ML-r2SCAN on a learned potential's paths predicts that migration of the Ge interstitial in YPdGe (Pnma) (path: the easiest) has a migration barrier of 0.8 eV.
ML-r2SCAN on a learned potential's paths predicts that migration of the Ca vacancy in Ca₄Ta₂O₉ (P3̄c1) (ion charge: 2, path: the easiest) has a migration barrier of 1.0 eV.
ML-r2SCAN+rVV10 on a learned potential's paths gives migration of the Rb vacancy in Rb₂Te₃ (Cmc2₁) (ion charge: 1, path: the easiest) a migration barrier of 0.4 eV.
ML-HSE06 on a learned potential's paths predicts that Ge migration by the interstitial mechanism in GeBi4Se7 (P-3m1) (charge: 2, path: the easiest) has a migration barrier of 1.0 eV.
ML-HSE06 on a learned potential's paths gives migration of the Cd vacancy in Cd₂TiO₄ (I4₁/acd) (ion charge: 2, path: the easiest) a migration barrier of 0.6 eV.
ML-HSE06 on a learned potential's paths predicts that migration of the Sr vacancy in Sr₃Zr₂O₇ (I4/mmm) (ion charge: 2, path: the easiest) has a migration barrier of 1.3 eV.
ML-r2SCAN on a learned potential's paths gives migration of the La interstitial in La₂CoGa (P2₁/m) (path: the easiest) a migration barrier of 0.4 eV.
ML-r2SCAN on a learned potential's paths gives migration of the Pd vacancy in SrPd₃P (P4/nmm) (path: the easiest) a migration barrier of 0.9 eV.
ML-r2SCAN+rVV10 on a learned potential's paths predicts that migration of the Li interstitial in Fr₂LiI₃ (P3̄m1) (ion charge: 1, path: the easiest) has a migration barrier of 0.2 eV.
ML-r2SCAN+rVV10 on a learned potential's paths gives migration of the S interstitial in In₄S₃ (Pnnm) (path: the easiest) a migration barrier of 1.0 eV.
ML-r2SCAN on a learned potential's paths predicts that migration of the B vacancy in Pd₂B₇ (Pbam) (path: the easiest) has a migration barrier of 0.8 eV.
ML-r2SCAN on a learned potential's paths predicts that migration of the Sn vacancy in YNi₂Sn₂ (C2/m) (path: the easiest) has a migration barrier of 0.9 eV.
ML-HSE06 on a learned potential's paths gives Ga migration by the vacancy mechanism in Li4Fe3GaO8 (P-4m2) (charge: 2, path: the easiest) a migration barrier of 1.7 eV.
ML-r2SCAN on a learned potential's paths gives migration of the Ta vacancy in Ta₅BiIr₂ (I4/mcm) (path: the easiest) a migration barrier of 1.8 eV.
ML-HSE06 on a learned potential's paths predicts that migration of the Mg vacancy in MgSiS₃ (P2₁/c) (ion charge: 2, path: the easiest) has a migration barrier of 0.8 eV.
ML-HSE06 on a learned potential's paths gives Cd migration by the vacancy mechanism in K2Cd3Te4 (C2/c) (charge: 1, path: the easiest) a migration barrier of 0.8 eV.